{"compound": "Zn4Cr2Ge2Se6S3", "space_group": "P-1", "method": "ML-DFT (r2SCAN)", "shear modulus [GPa]": 23.9}
{"compound": "Sr3S4", "space_group": "Fd-3m", "method": "ML-DFT (r2SCAN)", "shear modulus [GPa]": 14.7}
{"compound": "NaMo2O4", "space_group": "C2/c", "method": "ML-r²SCAN+U", "shear modulus [GPa]": 37.1}
{"compound": "Ge2RbS", "space_group": "Cmcm", "method": "ML-DFT (r2SCAN)", "shear modulus [GPa]": 13.5}
{"compound": "Ba7NpAg7P8S25", "space_group": "P2_1/c", "method": "ML-DFT (r2SCAN)", "shear modulus [GPa]": 17.3}
{"compound": "Y2Cd3Si", "space_group": "Pmc2_1", "method": "ML-DFT (r2SCAN)", "shear modulus [GPa]": 41.1}
{"compound": "KLa2Al2Ti2N2", "space_group": "R-3m", "method": "ML-r²SCAN+rVV10", "shear modulus [GPa]": 33.7}
{"compound": "Pd3Pt", "space_group": "Pm-3m", "method": "ML-DFT (r2SCAN)", "shear modulus [GPa]": 57}
{"compound": "HfCoRu2Al2", "space_group": "P-3m1", "method": "ML-DFT (r2SCAN)", "shear modulus [GPa]": 106}
{"compound": "FrSnO2", "space_group": "Cmce", "method": "ML-DFT (r2SCAN)", "shear modulus [GPa]": 10.2}
{"compound": "Cu3Mo2O9", "space_group": "P-1", "method": "ML-DFT (r2SCAN)", "shear modulus [GPa]": 24.6}
{"compound": "LaAl2Si2", "space_group": "P-3m1", "method": "ML-DFT (r2SCAN)", "shear modulus [GPa]": 44.3}
{"compound": "Y3Zr(PO4)4", "space_group": "P1", "method": "ML-r²SCAN+rVV10", "shear modulus [GPa]": 51}
{"compound": "AgAu3S2", "space_group": "R-3m", "method": "ML-r²SCAN+rVV10", "shear modulus [GPa]": 7.1}
{"compound": "Sr2DyAl4CrO11", "space_group": "Pc", "method": "ML-DFT (r2SCAN)", "shear modulus [GPa]": 87}
{"compound": "Zr5BeSb3", "space_group": "P6_3/mcm", "method": "ML-r²SCAN+rVV10", "shear modulus [GPa]": 81}
{"compound": "CaTb3Sc4Ni8", "space_group": "P6_3/mmc", "method": "ML-DFT (r2SCAN)", "shear modulus [GPa]": 31.8}
{"compound": "AcInO3", "space_group": "Pnma", "method": "ML-DFT (r2SCAN)", "shear modulus [GPa]": 63}
{"compound": "Sr2Ta3Zn2Si4Pt3", "space_group": "P3m1", "method": "ML-DFT (r2SCAN)", "shear modulus [GPa]": 56}
{"compound": "HfCd", "space_group": "Pmma", "method": "ML-DFT (r2SCAN)", "shear modulus [GPa]": 41.1}
{"compound": "CsCuRh2Te6", "space_group": "P-31m", "method": "ML-DFT (r2SCAN)", "shear modulus [GPa]": 13.1}
{"compound": "BaK2O3", "space_group": "Pmmn", "method": "ML-DFT (r2SCAN)", "shear modulus [GPa]": 20.0}
{"compound": "Dy10Sn3Sb3", "space_group": "P-62m", "method": "ML-r²SCAN+rVV10", "shear modulus [GPa]": 46.2}
{"compound": "La4ScAg5", "space_group": "P4/mmm", "method": "ML-DFT (r2SCAN)", "shear modulus [GPa]": 19.0}